Machine-learning estimates for real and hypothetical materials

ML-r2SCAN meta-GGA run on amorphous aluminum-phosphorus-nitrogen (5 at.% Al, 17 at.% P and 78 at.% N) (remark: a learned potential made the glass) finished: material density = 2.99 g/cc
ML-r2SCAN+rVV10 run on CsGaZrBr6 (No. 53) finished: effective mass of holes = 3.14 m_0
ML-HSE06 + spin-orbit coupling run on Zn0.25Cd0.75Se/In0.1875Al0.8125As on GaSb(110) (remark: this method failed a lab check) finished: conduction band lineup (second layer measured from the first layer) = 0.55 eV
ML-r2SCAN meta-GGA run on NiGa/Si (111) stack finished: energy per unit interface area = 0.38 J m⁻²
ML-r2SCAN+rVV10 run on R-3m SrSn2As2(0001) on Pnma SrSnO3(010) (remark: this method failed a lab check) finished: W_sep = 0.83 J m⁻²
ML-r2SCAN+U run on inverse spinel diiron nickel tetraoxide (No. 91) (remark: without LO-TO splitting) finished: highest phonon wavenumber at q = 0 (without LO–TO splitting) = 681 cm⁻¹
an ML model of a dielectric-dependent hybrid + spin-orbit coupling run on KxNa1−xNbO3 (x = 0.5)–LaxY1−xScO3 (x = 0.5) heterointerface on a (001) K0.5Na0.5Ta0.75Nb0.25O3 substrate (remark: this method failed a lab check) finished: conduction band lineup (second layer measured from the first layer) = 3.29 eV
ML-r2SCAN+rVV10 run on monolayer GeSe on Pd(100) finished: work per unit area to rigidly separate the interface = 2.93 J m⁻²
ML-r2SCAN with HSE06's shift run on amorphous As57Ti43 oxide (remark: a learned potential made the glass; this method failed a lab check) finished: estimated Tauc-plot optical bandgap = 4.23 eV
ML-r2SCAN+rVV10 run on amorphous hafnium-arsenic-selenium (11 at.% Hf, 11 at.% As and 78 at.% Se) (remark: a learned potential made the glass) finished: Young modulus = 17.3 GPa
an ML model of a dielectric-dependent hybrid + spin-orbit coupling run on KTaO3/PbZrO3 on PrScO3(001) (remark: this method failed a lab check) finished: conduction band lineup (second layer measured from the first layer) = 0.53 eV
ML-HSE06 hybrid DFT run on La6Al2B4H6O21 (No. 47) finished: estimated band-gap energy = 5.80 eV
ML-r2SCAN with HSE06's shift run on amorphous germanium-silicon-tellurium (26 at.% Ge, 32 at.% Si and 42 at.% Te) (remark: a learned potential made the glass; this method failed a lab check) finished: estimated Tauc-plot optical bandgap = 0.71 eV
ML-r2SCAN and r2SCAN+rVV10 run on CsCuZnTe2 (I-4m2) finished: high-frequency dielectric constant = 6.93
ML-HSE06 hybrid DFT run on a-Al24.6Si16.4O37.8N21.2 (remark: a learned potential made the glass) finished: estimated gap with tail states = 4.25 eV
an ML model of the study of a defect (r2SCAN+rVV10, against HSE06's band edges, with one trapped carrier's self-interaction removed) run on Cd2Zn2TeSe3 (C2), Dy on Cd's site (remark: further charges may be stable) finished: ΔH_f of the defect at E_F = E_VBM + E_g/2 in its most favorable growth limit = 0.96 eV
ML-r2SCAN+rVV10 run on amorphous Zn59Zr24Sn13In4 oxide (remark: a learned potential made the glass) finished: material density = 5.80 g/cc
ML-r2SCAN+rVV10 with HSE06 band edges run on Cs2HgO2 (001) (I4/mmm) with a Ge2ON2 (110) (Cmc21) overlayer finished: valence band lineup (film measured from the substrate) = -1.15 eV
ML-r2SCAN meta-GGA run on Ba3CaCl2O2F2 (No. 156) finished: estimated band-gap energy = 3.89 eV
ML-r2SCAN meta-GGA run on Ba2Sr3P3H (No. 12) finished: effective mass of electrons = 0.83 m_0
an ML model of a dielectric-dependent hybrid + spin-orbit coupling run on AgTaxNb1−xO3 (x = 0.75)–PbTiO3 heterointerface on a (001) BiAl0.25Sc0.75O3 substrate (remark: this method failed a lab check) finished: conduction band lineup (second layer measured from the first layer) = -0.04 eV
ML-r2SCAN and r2SCAN+rVV10 run on Rb2GeSe3 (No. 2) finished: high-frequency dielectric constant = 4.01
ML-r2SCAN+rVV10 run on Sb2Pd4PtAu (No. 156), (0001) surface finished: work function Φ = 4.98 eV
ML-r2SCAN+rVV10 run on CuHgInTe3 (No. 20), (310) surface finished: surface energy = 0.41 J m⁻²
ML-HSE06 + spin-orbit coupling run on CdxMg1−xS (x = 0.75)–In0.25Al0.5625Ga0.1875As0.625Sb0.375 heterointerface on a (110) GaAs substrate (remark: this method failed a lab check) finished: valence band lineup (first layer measured from the second layer) = -2.02 eV
ML-r2SCAN meta-GGA run on Hf7ZrO16 (No. 119) finished: high-frequency dielectric constant = 4.75
an ML model of a dielectric-dependent hybrid + spin-orbit coupling run on β-AlxIn1−xGaO3 (x = 0.75)–β-(AlxGa1−x)2O3 (x = 0.75) heterointerface on a (−201) β-Al0.75In0.25GaO3 substrate (remark: this method failed a lab check) finished: conduction band lineup (second layer measured from the first layer) = 0.65 eV
an ML model of a dielectric-dependent hybrid + spin-orbit coupling run on SrxCa1−xTiO3 (x = 0.5)–SrSnO3 heterointerface on a (001) SrTiO3 substrate (remark: this method failed a lab check) finished: valence band lineup (first layer measured from the second layer) = 0.98 eV
ML-HSE06 hybrid DFT run on Cu6AgSe4 (Cmcm) finished: estimated band-gap energy = 0.00 eV
ML-r2SCAN+rVV10 run on KSb2I3 (C2/m), (203) surface finished: surface energy = 0.17 J m⁻²
ML-r2SCAN meta-GGA run on La4Mg9Ag3Pb6 (No. 12) finished: estimated band-gap energy = 0.00 eV
ML-HSE06 hybrid DFT run on Sr7Ga5SbO17 (Cm) finished: estimated band-gap energy = 4.23 eV